Surrogate-model predictions

Fm-3m Ir(110) on Pm-3m NbO(100) was studied in estimated r2SCAN+rVV10, where its ideal work of separation (W_sep) equals 5.3 J/m².

Within estimated r2SCAN+rVV10, hexagonal Ta2GaC(0001) on a trirutile MgSb2O6(101) substrate (remark: this method failed a lab check: work of separation) is found to have an ideal work of separation (W_sep) of 3.58 J/m².

trigonal ZrSe2(0001) on a fergusonite GdNbO4(110) substrate was studied in estimated r2SCAN+rVV10, where its ideal work of separation (W_sep) equals 0.42 J/m².

tetragonal Ir3Si(001) on a pyrochlore Bi2Ru2O7(100) substrate was studied in estimated r2SCAN+rVV10, where its ideal work of separation (W_sep) equals 2.23 J/m².